Within ML-r2SCAN, Ta$_2$AlGaO$_8$ (space group I$\bar{4}$, No. 82) is found to have a formation energy E$_f$ calculated with spin–orbit coupling (SOC) of -2.91 eV/atom.